Provenance: each value below was estimated by a machine-learned model emulating the named method, and none was calculated or measured. Some random noise has been added.

Estimated relaxed work of adhesion for the Ag(001)/PdCoO₂(011̄2) (delafossite type) stack with magnesium at an areal density of 8.1 nm^-2 between the layers (remark: not checked against measurements) (ML-estimated DFT-r2SCAN): 1.9 J m⁻².
For reference, the ML-estimated DFT-HSE06 complex binding energy for neutral defects (energy released on pairing) for a rhenium-vacancy complex (VSi–ReSi) in Si-I is about 2.3 eV.
In the case of F on Ge's site next to interstitial Ni in zinc-blende SiGe (F-43m, an ordered alloy), the binding energy Eb for neutral pair from neutral constituents (positive means attraction) from ML-estimated DFT-HSE06 is 2.1 eV.
With the ML-estimated DFT-HSE06 functional, the sequential binding energy (energy with which the preformed neutral cluster holds one further neutral interstitial) for the Te2V cluster in diamond cubic Si (Fd-3m) after capturing an extra chromium atom between lattice sites works out to 1.14 eV.
Our ML-estimated DFT-HSE06 estimate of the binding energy (energy cost of separating the pair) for neutral pair from neutral constituents for a gold substitutional on molybdenum paired with a vanadium substitutional on molybdenum in 2H-MoS₂ is about 0.50 eV.
The ML-estimated DFT-HSE06 prediction for the binding energy Eb (neutral pair from neutral constituents, positive = bound) of a defect pair of platinum in an interstitial position and substitutional cadmium on the gallium site in gallium(III) antimonide (GaSb) is 0.9 eV.
